ML estimates for known or invented materials:

compound; space group; theory; predicted E_g [eV]
NiPd2S2; No. 72; ML-DFT-HSE06; 0.00
Hf3N2; P-3m1; ML-DFT-HSE06; 0.00